Calculated results with some random noise added

compound & symmetry & system & method & binding energy E$_{b}$ (Mg$_{Hf}$[2−] + Ti$_{Hf}$[0] -> (Mg$_{Hf}$-Ti$_{Hf}$)[2−], positive = bound) [eV] \\
\hline
HfO2 & Pca21 & Mg on Hf's site next to Ti on Hf's site & approximate HSE06 & -0.01 \\